Q: What does ML-DFT (r2SCAN) give for Sc3Ta2Co8Sb3 in Cm?
A: The vibrational free energy (200 K) is 17.3 meV/atom.

Q: What does ML-r2SCAN+U give for ZnPtF5 in C2/c?
A: The vibrational free energy (200 K) is 31.0 meV/atom.

Q: What does ML-r2SCAN+rVV10 give for H2SeO4 in P212121?
A: The vibrational free energy (200 K) is 130.1 meV/atom.

Q: What does ML-r2SCAN+rVV10 give for Cs2LiTaS4 in P-1?
A: The vibrational free energy (200 K) is 2.1 meV/atom.

Q: What does ML-DFT (r2SCAN) give for BiVRuO6 in P312?
A: The vibrational free energy (200 K) is 51.6 meV/atom.

Q: What does ML-r2SCAN+U give for FeGaSbO6 in C2/c?
A: The vibrational free energy (200 K) is 62.3 meV/atom.

Q: What does ML-r2SCAN+rVV10 give for Al5Se6S4 in Cm?
A: The vibrational free energy (200 K) is 21.3 meV/atom.

Task: estimate the ML-r2SCAN+rVV10 result for C4H8Ba2O8 in P-1.
Answer: vibrational free energy (200 K) 163.7 meV/atom

Task: estimate the ML-DFT (r2SCAN) result for Nd2ZnRuO6 in P2_1/c.
Answer: vibrational free energy (200 K) 44.4 meV/atom

Task: estimate the ML-r2SCAN+U result for VSe2F5 in P-1.
Answer: vibrational free energy (200 K) 32.2 meV/atom

Task: estimate the ML-r2SCAN+rVV10 result for Sr2YScAg2Te3Se3 in Fmm2.
Answer: vibrational free energy (200 K) -15.7 meV/atom

Q: What does ML-DFT (r2SCAN) give for ordered Ba0.75Sr2.25GaB3O9 in Pm?
A: The vibrational free energy (200 K) is 77.9 meV/atom.

Task: estimate the ML-DFT (r2SCAN) result for Bi2P3S6 in P63/mcm.
Answer: vibrational free energy (200 K) 16.6 meV/atom

Task: estimate the ML-DFT (r2SCAN) result for BiTiRuO6 in P312.
Answer: vibrational free energy (200 K) 51.3 meV/atom

Q: What does ML-r2SCAN+rVV10 give for Te8H10SnN4O6S2 in P-1?
A: The vibrational free energy (200 K) is 119.8 meV/atom.

Task: estimate the ML-r2SCAN+rVV10 result for PtHfF6 in C2/m.
Answer: vibrational free energy (200 K) 30.3 meV/atom